# Predictions of a model fitted to DFT for real and hypothetical materials

amorphous gallium zirconium silicon hafnium oxide (Ga0.5Zr0.29Si0.14Hf0.07O1.75); ML-r2SCAN+rVV10 (remark: a learned potential made the glass); formation energy: -2.79 eV/atom
amorphous Si52N24C17O7 at 2.773 g/cm³; ML-r2SCAN+rVV10 (remark: a learned potential made the glass); formation energy: -0.61 eV/atom
amorphous B0.167C0.833:H (34 at.% H, mass density 2.242 g cm⁻³); ML-r2SCAN+rVV10 (remark: a learned potential made the glass); formation energy: 0.28 eV/atom
amorphous tin gallium aluminum indium oxide (Sn0.35Ga0.28Al0.22In0.15O1.675); ML-r2SCAN+rVV10 (remark: a learned potential made the glass); formation energy: -2.11 eV/atom
amorphous aluminum strontium oxide (Al0.8Sr0.2O1.4); ML-r2SCAN+rVV10 (remark: a learned potential made the glass); formation energy: -3.26 eV/atom
amorphous Nb-Se (49 at.% Se, balance Nb); ML-r2SCAN+rVV10 (remark: a learned potential made the glass); formation energy: -0.69 eV/atom
amorphous N-Al (48 at.% Al, balance N, mass density 2.406 g cm⁻³); ML-r2SCAN+rVV10 (remark: a learned potential made the glass); formation energy: -1.41 eV/atom
amorphous silicon bismuth aluminum oxide (Si0.54Bi0.28Al0.18O1.77); ML-r2SCAN+rVV10 (remark: a learned potential made the glass); formation energy: -2.60 eV/atom